At the ML-HSE06, on the structure from r2SCAN+U level, Mn12ZnCo3O25 (manganese zinc cobalt oxide) (Cmce) shows an electronic permittivity of 5.65.
At the ML-r2SCAN meta-GGA level, PaAc2NaBr2O5 (P4/nmm) (at 300 K) shows an isotopically pure lattice thermal conductivity of 3.16 W/(m K).
According to ML-r2SCAN with HSE06's shift, amorphous S40Te60 (remark: a learned potential made the glass; this method failed a lab check) has a predicted Tauc gap of 0.61 eV.
According to ML-r2SCAN meta-GGA, Ba4La4MgZn7Ni7Rh (P-4m2) has a formation energy of -0.25 eV/atom.
At the ML-r2SCAN+rVV10 with HSE06 band edges level, an α-Th(111)/cubic RbF(100) Schottky contact (remark: this method failed a lab check) shows an electron barrier of 0.73 eV.
According to ML-r2SCAN+rVV10 with HSE06 band edges, F on Se's site in GeSiSe3 (C2/m) (in the growth that favours it most) (remark: further charges may be stable) has a formation energy with Fermi level in mid gap of 1.14 eV.
According to ML-GW (G0W0 from r2SCAN), TaCu3Te2Se2 (Cmm2) has a predicted band gap of 1.87 eV.
According to ML-r2SCAN meta-GGA, MoTbO4Br (C2/m) has a mean lattice thermal conductivity with one isotope of each element at 300 K by the Boltzmann equation in r2SCAN of 1.49 W/(m K).